Rough figures, taken from calculations and perturbed at random

| formula | case | theory | remark | transition level below conduction band (-1/-2) [eV] |
|---|---|---|---|---|
| β-Si3N4 | V_Si-O_i complex | approximate HSE06 | v_Si–O_i(-1) can rearrange into a lower defect; v_Si–O_i(-2) can rearrange into a lower defect; v_Si–O_i can rearrange into a lower defect | 3.01 |